ML-r²SCAN gives Ca2Mg3Pt2 in Cm a ρ·λ of 18.4 ×10⁻¹⁶ Ω m².